# A fitted model's guesses for materials that may not exist

melt-quenched amorphous Al21.6Ti10.6Mg7.1O60.7; ML-r2SCAN+rVV10 (remark: a learned potential made the glass); formation energy -3.21 eV atom⁻¹
Li1 Sb2 Se4 (No. 227); ML-r2SCAN+rVV10; plasma frequency ωp 2.27 eV
Ba1 Mg1 Sr1 (No. 107); ML-DFT (r2SCAN); plasma frequency ωp 2.92 eV
monolayer GaSe on a ZrN(100) electrode; ML-r2SCAN+rVV10 with HSE06 band edges (remark: this method failed a lab check); n-type barrier height 0.47 eV
Ba3CaSnSi6O17 (Ama2); ML-DFT (r2SCAN); effective mass (holes) 10.0 m_0
amorphous N43Zr40Li17 oxide; ML-DFT (r2SCAN) (remark: a learned potential made the glass); εs 14.2
Mg2La on AlGaN2(000-1); ML-r2SCAN with HSE06 band edges (remark: this method failed a lab check); n-type barrier height 1.68 eV
Ir1 Li1 Mg1 Ru1 Si2 (No. 17); ML-DFT (r2SCAN); rigidity modulus 84 GPa
La1 Pu1 Se4 Tl2 (No. 10), interstitial Tl diffusion, ion charge: 2, path: the easiest; ML-r2SCAN+rVV10 on a learned potential's paths; migration barrier Em 0.34 eV
amorphous Ti66Sr19Lu15 oxide; ML-r2SCAN+rVV10 (remark: a learned potential made the glass); Young's modulus 101 GPa
melt-quenched amorphous Mg33.5Nb9.4O57.1; ML-r2SCAN+rVV10 (remark: a learned potential made the glass); ρ 3.74 g cm⁻³
Nb7 Ti1 (No. 139), neutral Nb vacancy (VNb), Nb-rich; ML-DFT (r2SCAN); E_f 2.50 eV
amorphous Ga10Sn9Te53Si28; ML-r2SCAN+rVV10 (remark: a learned potential made the glass); Young's modulus 25.1 GPa
Cu3TlO6 (R-3), neutral O vacancy, O-rich; ML-DFT (r2SCAN); E_f 0.37 eV
KAl2TlZn2As2S3 (Pm); ML-DFT (r2SCAN); effective mass (holes) 0.55 m_0
Co-terminated CoSi(111)/Ca(111) interface; ML-r2SCAN+rVV10 (remark: this method failed a lab check); ideal work of separation 2.59 J m-2
Mn1 Pd3 (No. 221); ML-DFT-PBEsol; electrical resistivity at 300 K 11.6 μΩ·cm
monolayer MoS2 on a Sb(0001) electrode; ML-r2SCAN+rVV10 with HSE06 band edges (remark: this method failed a lab check); n-type barrier height 0.21 eV
InAs/In0.3125Al0.6875As0.1875Sb0.8125 heterojunction, strained to GaSb (001); ML-HSE06 + spin-orbit coupling (remark: this method failed a lab check); VBO (InAs relative to In0.3125Al0.6875As0.1875Sb0.8125) -0.30 eV
Hg0.25Zn0.75S0.125Te0.875/AlSb heterojunction, strained to ZnTe (001); ML-HSE06 + spin-orbit coupling (remark: this method failed a lab check); VBO (Hg0.25Zn0.75S0.125Te0.875 relative to AlSb) -0.26 eV
Fe1 Ga2 Sn1 (No. 113); ML-DFT (r2SCAN); electrical resistivity at 300 K 94 μΩ·cm
Ag4 Al1 Ba1 (No. 124); ML-DFT (r2SCAN); estimated electronic band gap 0.00 eV
W on AlN(0001); ML-DFT (r2SCAN); interface energy 3.39 J m-2
O6 Sn1 Th1 W1 (No. 163); ML-r2SCAN+U; effective mass of electrons 2.32 m_0
Al3Cd4Ge6Sb5As2 (R-3m); ML-GW (G0W0 from r2SCAN); estimated electronic band gap 0.55 eV
Bi1 Na1 Te2 (No. 164); ML-r2SCAN+rVV10; bulk modulus B0 31.3 GPa
Be1 N2 W1 (01-18) surface (No. 160), from the bulk band edges; ML-DFT (r2SCAN); IP 4.10 eV
ZrNb (Pnma), (100) surface; ML-DFT (r2SCAN); specific surface energy 1.98 J m-2
S1 Se7 Si3 Zn2 (No. 1); ML-DFT (r2SCAN); formation energy from the elements -0.62 eV atom⁻¹
Ti4N2In (P-1); ML-DFT (r2SCAN); estimated electronic band gap 0.00 eV
Al1 Cu2 In3 (0 0 1) surface (No. 115); ML-DFT-PBEsol; WF 4.20 eV
Al1 K2 Na1 P2 (No. 72); ML-r2SCAN and r2SCAN+rVV10; static dielectric constant 9.6